Machine-learning estimates for real and hypothetical materials (not simulated directly).

ML-r²SCAN+rVV10 predicts that niobium disilicide (10-11) on thorium(100) (remark: this method failed a lab check) has an interface separation energy of 3.16 J/m^2.
ML-r²SCAN+rVV10 gives copper disulfide (100) on NbAu2(11-20) (remark: this method failed a lab check) an interface separation energy of 2.32 J/m^2.